ML-LDA gives the (112̄0) surface plane of hexagonal HgInPb₃Sn intermetallic [P6̄, #174] a γ_surf of 0.48 J m-2. ML-HSE06+SOC gives Si₀.₄₃₇₅Ge₀.₅₆₂₅/Si₀.₅₉₃₇₅Ge₀.₂₈₁₂₅Sn₀.₁₂₅, strained to Zn₀.₈₇₅Cd₀.₁₂₅Se (001) (remark: this method failed a lab check) a barrier height for holes going from Si₀.₄₃₇₅Ge₀.₅₆₂₅ to Si₀.₅₉₃₇₅Ge₀.₂₈₁₂₅Sn₀.₁₂₅ of 0.02 eV. an ML model of a dielectric-dependent hybrid+SOC gives Ba0.5Sr0.5ZrO3/CaSnO3 on NdScO3(001) (remark: this method failed a lab check) a barrier height for electrons going from Ba₀.₅Sr₀.₅ZrO₃ to CaSnO₃ of -1.11 eV. ML-HSE06+SOC gives In₀.₂₅Ga₀.₇₅As/Al₀.₀₆₂₅Ga₀.₉₃₇₅As, strained to InP (110) (remark: this method failed a lab check) a barrier height for electrons going from In₀.₂₅Ga₀.₇₅As to Al₀.₀₆₂₅Ga₀.₉₃₇₅As of 0.10 eV. an ML model of the study of a defect (r2SCAN, against HSE06's band edges) predicts that an interstitial H atom (Hᵢ) in tetragonal germanium carbide [I4/mmm, #139] (remark: further charges may be stable) has an E_form (mid-gap Fermi level, growth conditions favoring the defect) of 1.59 eV. ML-HSE predicts that trigonal B₆AsP₅ [P3m1, #156] has an estimated Eg of 1.65 eV. ML-r²SCAN gives monoclinic ScZr₄Rh intermetallic [C2/m, #12] a formation energy of -0.29 eV/atom. ML-r²SCAN gives orthorhombic PtGaP (platinum gallium phosphide) [Pbca, #61] an estimated Eg of 0.00 eV. ML-r2SCAN+rVV10 predicts that calcium-ferrite-type CaV₂O₄ has an electron band mass of 7.4 m_0. ML-r2SCAN+rVV10 gives amorphous aluminum silicon oxynitride (Si/(Al+Si) = 0.16, N/(N+O) = 0.28) (remark: a learned potential made the glass) a formation energy per atom of -2.60 eV/atom. ML-r²SCAN predicts that hexagonal PrPdTl intermetallic [P6̄2m, #189] has a formation energy of -0.73 eV/atom. ML-r²SCAN gives a-Ge₀.₂Si₀.₂₂S₀.₅₈ (remark: a learned potential made the glass) a zero-frequency dielectric constant of 8.2. ML-r2SCAN+rVV10 with HSE06 band edges gives Pnma SrNbO3(101) on P42/nmc ZrO2(001) (remark: this method failed a lab check) a Schottky barrier height for electrons of 0.79 eV. ML-r²SCAN predicts that orthorhombic V₁₂WAl₃ intermetallic [Pmmm, #47] has a ħω_p of 2.24 eV. ML-r2SCAN+rVV10 with HSE06 band edges predicts that substitutional Al on the Ge site (AlGe) in tetragonal CsAuGeS₄ [P4₂/mnm, #136] (in the growth limit that most favours this defect) (remark: further charges may be stable) has an energy of defect formation with the Fermi level at the gap centre of 0.59 eV. ML-r²SCAN predicts that a TaC/BAs(110) Schottky contact has a specific interface energy γi of 1.60 J m-2.